Compound, Theory, Remark, ε_s
TaZrSiOx glass (Ta:Zr:Si = 70:16:14), ML-r2SCAN, a learned potential made the glass, 16.0
InSnAlSiOx glass (In:Sn:Al:Si = 42:20:20:18), ML-r2SCAN, a learned potential made the glass, 11.9
BiSiZrOx glass (Bi:Si:Zr = 40:36:24), ML-r2SCAN, a learned potential made the glass, 16.0
HfTaSnOx glass (Hf:Ta:Sn = 48:33:19), ML-r2SCAN, a learned potential made the glass, 17.6
SiAlBaOx glass (Si:Al:Ba = 58:25:17), ML-r2SCAN, a learned potential made the glass, 6.71
"Ta–Hf–Se glass (48 at.% Ta, 25 at.% Hf and 27 at.% Se)", ML-r2SCAN, a learned potential made the glass, 18.7
amorphous Si66Ga34 oxide, ML-r2SCAN, a learned potential made the glass, 5.37
ZnSiGaOx glass (Zn:Si:Ga = 51:28:21), ML-r2SCAN, a learned potential made the glass, 9.4
PYSiWOx glass (P:Y:Si:W = 37:30:19:14), ML-r2SCAN, a learned potential made the glass, 8.2
TaLaSiOx glass (Ta:La:Si = 73:16:11), ML-r2SCAN, a learned potential made the glass, 17.1
amorphous Zn34As20S34Te12, ML-r2SCAN, a learned potential made the glass, 13.8
yttrium aluminum oxide glass (Y₀.₅₄Al₀.₄₆O₁.₅), ML-r2SCAN, a learned potential made the glass, 14.1